Estimates, from a fitted model

# ML-estimated enthalpy of formation ΔH_f [eV/atom]; ML-estimated bulk modulus B [GPa]; ML-estimated thermal conductivity κ [W/(m K)]
PH3 (phosphine) 0.02 4.7 5.7
ZnSiF6 (zinc hexafluorosilicate) -3.20 29 4.0
InH3 (indium trihydride) 0.33 16 4.8
AlSe (aluminum monoselenide) -0.98 30 14
Sr3N2 (strontium nitride) -0.70 61 2.4
PtBr4 (C2/m) -0.36 16 1.5
FeI3 (iron(III) iodide) (#167) -0.31 14 1.0
Mg3AlP3 -0.76 62 3.7
NiPdF4 -1.97 100 5.4
Sr(ClO3)2 (strontium chlorate) -0.87 29 1.7
Ge3Ga4 (#159) -0.04 62 4.2
SiTe (silicon monotelluride) -0.15 32 3.9
Al3Co -0.40 120 9
Eu2O2SiLi2 -2.02 61 2.1
TiNi2Ge (#225) -0.57 170 9
Gd2PtS4F2 -2.18 71 2.4